an ML model of the study of a defect (r2SCAN, against HSE06's band edges) gives H in an interstitial position in neodymium aluminum oxide (Nd3Al5O12) (Ia-3d, No. 230) (remark: further charges may be stable) a defect formation enthalpy at mid-gap E_F under the growth conditions most favourable to the defect of 1.06 eV.

ML-r2SCAN+rVV10 with HSE06 band edges predicts that P on Te's site in Cu2SiTe3 (Cc) (in the growth that favours it most) (remark: further charges may be stable) has a formation energy (E_F = E_g/2) of 0.33 eV.

ML-r2SCAN+rVV10 with HSE06 band edges gives Ge incorporated on the P sublattice in B26P3 (P-1, No. 2) (growth conditions most conducive to defect formation) (remark: further charges may be stable) a formation energy (E_F = E_g/2) of 0.42 eV.

ML-r2SCAN+rVV10 with HSE06 band edges gives Br in an interstitial position in Pb2SSe (Pmc21, No. 26) (growth conditions most conducive to defect formation) (remark: further charges may be stable) a formation energy (E_F = E_g/2) of 1.84 eV.

ML-r2SCAN with HSE06 band edges predicts that As on Ge's site in Ni6GeF8 (Fm-3m) (in the growth that favours it most) (remark: further charges may be stable) has a formation energy (E_F = E_g/2) of 0.93 eV.

ML-r2SCAN with HSE06 band edges predicts that Sm incorporated on the Tb sublattice in O4PTb (I41/amd, No. 141) (growth conditions most conducive to defect formation) (remark: further charges may be stable) has a formation energy (E_F = E_g/2) of 0.09 eV.

ML-r2SCAN+rVV10 with HSE06 band edges predicts that S incorporated on the As sublattice in As2BaGe2 (P42mc, No. 105) (growth conditions most conducive to defect formation) (remark: further charges may be stable) has a formation energy (E_F = E_g/2) of 1.38 eV.

ML-r2SCAN with HSE06 band edges predicts that F incorporated on the S sublattice in magnesium cadmium sulfide (Mg5CdS6) (C2/m, No. 12) (growth conditions most conducive to defect formation) (remark: further charges may be stable) has a formation energy (E_F = E_g/2) of 0.78 eV.

ML-r2SCAN with HSE06 band edges gives the Dy self-interstitial in Dy2O2S (P63/mmc, No. 194) (growth conditions most conducive to defect formation) (remark: further charges may be stable) a formation energy (E_F = E_g/2) of 3.41 eV.

ML-r2SCAN with HSE06 band edges gives Cl on O's site in ScAlCO (P63mc) (in the growth that favours it most) (remark: further charges may be stable) a formation energy (E_F = E_g/2) of 2.10 eV.

an ML model of the study of a defect (r2SCAN, against HSE06's band edges) gives Na in an interstitial position in aluminum tin oxide (Al2SnO5) (Cmcm, No. 63) (remark: further charges may be stable) a defect formation enthalpy at mid-gap E_F under the growth conditions most favourable to the defect of 0.47 eV.

an ML model of the study of a defect (r2SCAN, against HSE06's band edges, with one trapped carrier's self-interaction removed) predicts that B incorporated on the Cr sublattice in barium chromium oxide (Ba2CrO5) (C2/m, No. 12) (remark: further charges may be stable) has a defect formation enthalpy at mid-gap E_F under the growth conditions most favourable to the defect of 1.60 eV.

an ML model of the study of a defect (r2SCAN, against HSE06's band edges, with one trapped carrier's self-interaction removed) gives W incorporated on the Ti sublattice in barium aluminum titanium oxide (Ba3Al10TiO20) (C2/m, No. 12) (remark: further charges may be stable) a defect formation enthalpy at mid-gap E_F under the growth conditions most favourable to the defect of -0.70 eV.

ML-r2SCAN with HSE06 band edges predicts that the Ni self-interstitial in magnesium nickel oxide (Mg3NiO4) (Pm-3m, No. 221) (growth conditions most conducive to defect formation) (remark: further charges may be stable) has a formation energy (E_F = E_g/2) of 5.62 eV.

ML-r2SCAN with HSE06 band edges predicts that P incorporated on the Ge sublattice in Ag2BeGeS4 (I-4, No. 82) (growth conditions most conducive to defect formation) (remark: further charges may be stable) has a formation energy (E_F = E_g/2) of 0.83 eV.

an ML model of the study of a defect (r2SCAN, against HSE06's band edges) predicts that H in an interstitial position in zinc beryllium telluride (ZnBeTe2) (I-42d, No. 122) (remark: further charges may be stable) has a defect formation enthalpy at mid-gap E_F under the growth conditions most favourable to the defect of 1.74 eV.

an ML model of the study of a defect (r2SCAN, against HSE06's band edges) gives Li in an interstitial position in As3Be2SbSi2 (P1, No. 1) (remark: further charges may be stable) a defect formation enthalpy at mid-gap E_F under the growth conditions most favourable to the defect of 1.00 eV.

an ML model of the study of a defect (r2SCAN+rVV10, against HSE06's band edges) gives H in an interstitial position in Cl9Nb2S4Tl5 (Immm, No. 71) (remark: further charges may be stable) a defect formation enthalpy at mid-gap E_F under the growth conditions most favourable to the defect of 1.34 eV.

ML-r2SCAN with HSE06 band edges gives Ca on Sr's site in Sr4InNbO8 (P21/c) (in the growth that favours it most) (remark: further charges may be stable) a formation energy (E_F = E_g/2) of 0.27 eV.

ML-r2SCAN+rVV10 with HSE06 band edges predicts that Ir on Cd's site in Cd2TeS (Cm) (in the growth that favours it most) (remark: further charges may be stable) has a formation energy (E_F = E_g/2) of 2.21 eV.

ML-r2SCAN with HSE06 band edges gives C incorporated on the N sublattice in magnesium tin nitride (MgSnN2) (Pna21, No. 33) (growth conditions most conducive to defect formation) (remark: further charges may be stable) a formation energy (E_F = E_g/2) of 3.74 eV.

an ML model of the study of a defect (r2SCAN+rVV10, against HSE06's band edges) gives H in an interstitial position in tungsten selenide (WSe2) (P63/mmc, No. 194) (remark: further charges may be stable) a defect formation enthalpy at mid-gap E_F under the growth conditions most favourable to the defect of 1.71 eV.

ML-r2SCAN with HSE06 band edges gives the O self-interstitial in strontium zirconium oxide (Sr2ZrO4) (P4122, No. 91) (growth conditions most conducive to defect formation) (remark: further charges may be stable) a formation energy (E_F = E_g/2) of 0.96 eV.

ML-r2SCAN with HSE06 band edges gives interstitial Li in Ag2HgGeS4 (Pc) (in the growth that favours it most) (remark: further charges may be stable) a formation energy (E_F = E_g/2) of 0.29 eV.

ML-r2SCAN with HSE06 band edges predicts that N on Mg's site in Ca2MgN2 (I4/mmm) (in the growth that favours it most) (remark: further charges may be stable) has a formation energy (E_F = E_g/2) of 2.83 eV.

ML-r2SCAN with HSE06 band edges gives a vacant O site in O5SrTe2 (P21/c, No. 14) (growth conditions most conducive to defect formation) (remark: further charges may be stable) a formation energy (E_F = E_g/2) of 1.18 eV.

ML-r2SCAN+rVV10 with HSE06 band edges predicts that Ca on K's site in K3OI (Pm-3m) (in the growth that favours it most) (remark: further charges may be stable) has a formation energy (E_F = E_g/2) of 1.12 eV.

ML-r2SCAN+rVV10 with HSE06 band edges predicts that a vacant S site in AuBaLaS2Te (Cmcm, No. 63) (growth conditions most conducive to defect formation) (remark: further charges may be stable) has a formation energy (E_F = E_g/2) of 1.87 eV.

ML-r2SCAN with HSE06 band edges predicts that a vacant O site in magnesium zirconium oxide (Mg2Zr3O8) (P63mc, No. 186) (growth conditions most conducive to defect formation) (remark: further charges may be stable) has a formation energy (E_F = E_g/2) of -0.93 eV.

ML-r2SCAN+rVV10 with HSE06 band edges predicts that Sn incorporated on the Ga sublattice in cadmium gallium antimonide (CdGaSb3) (Pna21, No. 33) (growth conditions most conducive to defect formation) (remark: further charges may be stable) has a formation energy (E_F = E_g/2) of 0.58 eV.

ML-r2SCAN+rVV10 with HSE06 band edges gives W incorporated on the Sb sublattice in GeS7Sb4 (P21/m, No. 11) (growth conditions most conducive to defect formation) (remark: further charges may be stable) a formation energy (E_F = E_g/2) of 2.14 eV.

ML-r2SCAN with HSE06 band edges predicts that Fe on Sr's site in Sr3CrO6 (P21/c) (in the growth that favours it most) (remark: further charges may be stable) has a formation energy (E_F = E_g/2) of 0.64 eV.